hexagonal Mg3BN3(10-12)/tetragonal ZnCN2(100) was studied in ML-r2SCAN+rVV10 (remark: this method failed a lab check), where its work of separation equals 1.49 J/m².

γ′-Cu3Al(001)/tetragonal ZrO2(100) was studied in ML-r2SCAN+rVV10 (remark: this method failed a lab check), where its work of separation equals 1.33 J/m².

Within ML-r2SCAN+rVV10, trigonal BaSb2O6(10-11)/cubic GaAs(110) (remark: this method failed a lab check) is found to have a work of separation of 0.96 J/m².

Within ML-r2SCAN+rVV10, orthorhombic MgTi2O5(001)/cubic AlAs(110) (remark: this method failed a lab check) is found to have a work of separation of 1.01 J/m².